| Compound | Theory | Remark | Work of separation [J m-2] |
|---|---|---|---|
| Ir4Si5 (001) [P21/m] grown on Pt (111) [Fm-3m] | ML-r²SCAN+rVV10 | this method failed a lab check | 4.35 |
| CuInSe2 (101) [I-42d] grown on SiC2N4 (100) [Pn-3m], lattice match 3 | ML-r²SCAN+rVV10 | this method failed a lab check | 0.84 |